Within ML-r2SCAN+rVV10, a Cr4Ni3(10-14) slab in R-3m is found to have a work function Φ of 4.15 eV.